rhombohedral Mg₃Sb₄O₆I₆ in R3, No. 146 | ML-r²SCAN+U | vibrational free energy at 200 K 14.8 meV atom⁻¹